Estimated by a model fitted to DFT

Task: estimate the surrogate r2SCAN+rVV10 result for Pb(111) on a TiN(110) (rock salt structure) substrate (remark: this method has passed no lab check, and failed one on pairs that react).
Answer: work of separation 1.58 J/m^2

Q: What does surrogate r2SCAN+rVV10 give for P42/mnm IrO2(100) on Pmmn TaNi3(010)?
A: The work of separation is 4.51 J/m^2.

Q: What does surrogate r2SCAN+rVV10 give for I4/m Ti5Se4(110) on I4/mmm NbGa3(001)?
A: The work of separation is 1.47 J/m^2.

Q: What does surrogate r2SCAN+rVV10 give for the monoclinic ZnV₂O₆(001)/zircon-type HfSiO₄(110) interface?
A: The work of separation is 1.67 J/m^2.